Learned estimates of DFT results for materials that may not exist (not calculations).

barium silver sulfide (Ba$_2$Ag$_8$S$_7$) (No. 31) / ML-r²SCAN shifted to the HSE06 gap / photon energy at which the direct absorption coefficient reaches 1 μm⁻¹ 1.9 eV
Eu2Y2Al2ZnO9 (P-62m) / ML-r²SCAN shifted to the HSE06 gap / photon energy at which the direct absorption coefficient reaches 1 μm⁻¹ 2.2 eV
C2H6KO10I2V2 (P-1) / ML-r²SCAN+U+rVV10 shifted to the HSE06 gap / photon energy at which the direct absorption coefficient reaches 1 μm⁻¹ 3.2 eV
barium copper fluoride (Ba$_3$Cu$_2$F$_{12}$) (No. 58) / ML-r²SCAN shifted to the HSE06 gap / photon energy at which the direct absorption coefficient reaches 1 μm⁻¹ 3.3 eV
TaOCl3 (P21/m) / ML-r²SCAN+rVV10 shifted to the HSE06 gap / photon energy at which the direct absorption coefficient reaches 1 μm⁻¹ 4.6 eV
TlP3F18 (P-3) / ML-r²SCAN+rVV10 shifted to the HSE06 gap / photon energy at which the direct absorption coefficient reaches 1 μm⁻¹ 6.1 eV
RbLi6Co2Ag3O8 (Pnnm) / ML-r²SCAN+U shifted to the HSE06 gap / photon energy at which the direct absorption coefficient reaches 1 μm⁻¹ 3.1 eV
BiCoTeO$_6$ (No. 163) / ML-r²SCAN shifted to the HSE06 gap / photon energy at which the direct absorption coefficient reaches 1 μm⁻¹ 3.6 eV
SrMnV6Fe5NiO24 (C222) / ML-r²SCAN+U shifted to the HSE06 gap / photon energy at which the direct absorption coefficient reaches 1 μm⁻¹ 1.8 eV
K2Sc2P2O (I4/mmm) / ML-r²SCAN shifted to the HSE06 gap / photon energy at which the direct absorption coefficient reaches 1 μm⁻¹ 1.0 eV
Sr$_7$SCl$_{12}$ (No. 148) / ML-r²SCAN+rVV10 shifted to the HSE06 gap / photon energy at which the direct absorption coefficient reaches 1 μm⁻¹ 5.8 eV
Cr(SeO3)Cl (P21/c) / ML-r²SCAN+U shifted to the HSE06 gap / photon energy at which the direct absorption coefficient reaches 1 μm⁻¹ 4.3 eV